Rough figures, taken from calculations and perturbed at random

Formula  Symmetry  Case  Method  Transition level above valence band (+3/-1) [eV]
hafnium zirconate (HfZrO₄)  Pc  tantalum-carbon pair (Ta_Hf–C_O), atomically ordered alloy  approximate HSE06  2.25